At the ML-r2SCAN+rVV10 level, ordered SbBr2.5Cl0.5 (space group P1) shows a predicted band-gap energy of 2.8 eV.
According to ML-r2SCAN+rVV10, a trigonal Sb2Te (0001)/cubic CaS (100) junction (remark: this method failed a lab check) has a W_sep of 0.3 J m-2.
According to an ML model of a learned potential, non-crystalline S-Sb-O (30 at.% Sb and 23 at.% O, balance S) has a density ρ of 4.0 g/cc.
According to ML-DFT (r2SCAN), a (110) slab of D03 TbMg3 has a surface formation energy of 1.0 J m-2.
According to ML-r2SCAN+rVV10, non-crystalline hafnium silicon zirconium bismuth oxide (Si/(Hf+Si+Zr+Bi) = 0.19, Zr/(Hf+Si+Zr+Bi) = 0.18, Bi/(Hf+Si+Zr+Bi) = 0.04) (remark: a learned potential made the glass) has an elastic modulus of 124 GPa.
According to ML-DFT (r2SCAN), amorphous Ti86Ge14 oxynitride with 15% N (remark: a learned potential made the glass) has a static dielectric constant ε_0 of 28.
According to ML-DFT (r2SCAN), amorphous Ga64Sn27Hf9 oxide (remark: a learned potential made the glass) has a static dielectric constant ε_0 of 13.
At the ML-DFT (r2SCAN) level, Sm2SnGeRu2 (space group R-3) shows an intrinsic resistivity at 300 K of 114 uOhm cm.
According to ML-DFT (r2SCAN), the Co3Cr/HfSiO4 interface (remark: a learned potential made the glass) has a work of separation with slabs frozen at the interface geometry of 1.3 J m-2.
At the ML-DFT (r2SCAN) level, BaHo5Si15Pd4Pb (space group Cm) (remark: 4f levels left out) shows a predicted band-gap energy of 0.0 eV.
According to ML-DFT (r2SCAN), a (211) slab of Ti12Ir3Sb (space group Fm-3) has a vacuum work function of 3.7 eV.
According to ML-HSE06+SOC, an InAs/In0.5625Ga0.4375As0.1875Sb0.8125 heterostructure on a (001) InP substrate (remark: this method failed a lab check) has a valence-band offset (InAs minus In0.5625Ga0.4375As0.1875Sb0.8125) of -0.8 eV.
At the ML-r2SCAN+rVV10 level, Os(0001) on WSi2(110) (molybdenum disilicide structure) (remark: this method failed a lab check) shows a W_sep of 5.3 J m-2.
At the ML-hybrid DFT (HSE06) level, CaHf7VS13 (space group P2/m) shows a predicted band-gap energy of 0.0 eV.
According to ML-r2SCAN+rVV10, amorphous Ca51Ga49 oxide (remark: a learned potential made the glass) has a formation energy per atom of -2.6 eV/atom.
According to ML-r2SCAN with HSE06 band edges, nitrogen incorporated on the sulfur sublattice (N_{S}) in Ce4US10 (space group I4/m) (at the allowed chemical potentials that minimize its formation energy) (remark: further charges may be stable) has a defect formation energy E^f for a mid-gap Fermi level of 2.4 eV.